Machine-learning estimates, not calculations

Q: What does surrogate HSE06 hybrid DFT give for Ge_Zr–Mn_Zr in hafnium zirconium oxide (HfZrO₄) [Pc, #7] (chemically ordered alloy) (remark: shallow levels aren't counted)?
A: The transition level above valence band (+2/+1) is 0.66 eV.